Estimated by a model fitted to DFT

The Sr_Hf substitutional defect and the K-on-Hf substitution on neighbouring sites in monoclinic HfO2 was studied in ML-estimated HSE06, where its binding energy (positive if they attract) (K_Hf(-1) + Sr_Hf(0) → K_Hf–Sr_Hf(-1)) equals 1.76 eV.